Properties predicted by machine learning for real and hypothetical materials

InSe(0001) (P6_3/mmc)/hexagonal CdSe(11-20) by ML-r2SCAN+rVV10 -> interface dipole -0.10 eV
Fm-3m AgBr(110) on C2/m Ga4GeO8(201) by ML-r2SCAN+rVV10 -> interface dipole -0.28 eV
rhombohedral MgB9N(0001)/rhombohedral BiAlO3(11-20) by ML-r2SCAN+rVV10 -> interface dipole 0.08 eV
tetragonal CuAlSe2(110)/cubic CuBr(110) by ML-r2SCAN+rVV10 -> interface dipole 0.23 eV
L12 CuAu3(100)/rhombohedral MoS2(0001) by ML-r2SCAN+rVV10 -> interface dipole 0.18 eV
hexagonal AlB2(10-11)/cubic CdS(111)B, coincidence cell 3 by ML-r2SCAN+rVV10 -> interface dipole -0.41 eV
tetragonal BaWO4(101)/rhombohedral KTbS2(10-14) by ML-r2SCAN+rVV10 -> interface dipole -1.57 eV
orthorhombic SrN6(011)/LiSmSe2(0001) (R-3m) by ML-r2SCAN+rVV10 -> interface dipole 0.42 eV
cubic GaSb(110)/orthorhombic Sr2Ta2O7(010) by ML-r2SCAN+rVV10 -> interface dipole 0.94 eV
monoclinic InTaO4(110)/chalcopyrite AgInTe2(001) by ML-r2SCAN+rVV10 -> interface dipole -0.40 eV
cubic KZnF3(110)/orthorhombic PdP2O6(210) by ML-r2SCAN+rVV10 -> interface dipole -1.49 eV
tetragonal CdZnTe2(100) [zincblende (110)]/cubic ZnS(110) by ML-r2SCAN+rVV10 -> interface dipole -0.29 eV